1. MnCoSb2 (space group P-6m2): ML-r²SCAN volume 19.1 Å³/atom